Machine-learning estimates, not calculations

Q: What does ML-r2SCAN+rVV10 give for the HfRu(110)/Zr3Al3C5(0001) interface?
A: The work of interfacial separation is 3.03 J/m².

Q: What does ML-r2SCAN+rVV10 give for I4/mmm NbGa3(001) on P6/mmm YGa2(10-11)?
A: The work of interfacial separation is 2.51 J/m².